1. monoclinic La1 Li3 N2 [P2/c, #13], Mn_{Li} center: ML-HSE06 (remark: further charges may be stable) (-/0) defect level above the top of the valence band 2.29 eV
2. BaSi7N10 [Pc], K on Ba's site: ML-HSE06 (remark: further charges may be stable) (-/0) defect level above the top of the valence band 0.71 eV
3. rhombohedral As3 In5 P2 [R3m, #160], Mn_{In} center: ML-HSE06 (remark: further charges may be stable) (-/0) defect level above the top of the valence band 0.13 eV
4. tetragonal Be2 Se1 Te1 [I-42d, #122], Li_{Be} center: ML-r²SCAN with HSE06 band edges (remark: further charges may be stable) (-/0) defect level above the top of the valence band 0.44 eV
5. ZrZn3GaNO5 [Pna21], Zn vacancy: ML-HSE06 (remark: further charges may be stable) (-/0) defect level above the top of the valence band 1.31 eV
6. tetragonal Cu1 N2 P1 [I-42d, #122], V_{Cu} center: ML-HSE06 (remark: further charges may be stable) (-/0) defect level above the top of the valence band 0.34 eV
7. hexagonal Cu1 O2 Y1 [P63/mmc, #194], H_{i} center: ML-DD-RSH-CAM (remark: further charges may be stable) (-/0) defect level above the top of the valence band 2.98 eV
8. trigonal Al3 Cd3 Nb1 O14 Si2 [P321, #150], Ti_{Nb} center: ML-HSE06 (remark: further charges may be stable) (-/0) defect level above the top of the valence band 1.17 eV
9. tetragonal Ga1 In1 N2 [I-42d, #122], C_{N} center: ML-r²SCAN with HSE06 band edges (remark: further charges may be stable) (-/0) defect level above the top of the valence band 0.91 eV
10. monoclinic Bi1 In1 Se2 Te1 [P21/m, #11], Mn_{In} center: ML-r²SCAN+rVV10 with HSE06 band edges (remark: further charges may be stable) (-/0) defect level above the top of the valence band 0.32 eV
11. hexagonal Ba3 N1 Sb1 [P63/mmc, #194], S_{N} center: ML-r²SCAN+rVV10 with HSE06 band edges (remark: further charges may be stable) (-/0) defect level above the top of the valence band 1.64 eV
12. monoclinic As1 Ca1 P1 Si1 [Cc, #9], V_{Ca} center: ML-DD-RSH-CAM (remark: further charges may be stable) (-/0) defect level above the top of the valence band 0.16 eV
13. tetragonal Mg3 N4 Sr1 Ti1 [I41/a, #88], Li_{Mg} center: ML-r²SCAN with HSE06 band edges (remark: further charges may be stable) (-/0) defect level above the top of the valence band 0.56 eV
14. Th2TiO6 [C2/c], O vacancy: ML-DD-RSH-CAM (remark: further charges may be stable) (-/0) defect level above the top of the valence band 5.64 eV
15. Mg4TeSeS2 [I-42m], Li on Mg's site: ML-r²SCAN+rVV10 with HSE06 band edges (remark: further charges may be stable) (-/0) defect level above the top of the valence band 1.17 eV
16. rhombohedral Cd1 Ga4 Sb4 Se1 [R3m, #160], Li_{Cd} center: ML-DD-RSH-CAM (remark: further charges may be stable) (-/0) defect level above the top of the valence band 0.00 eV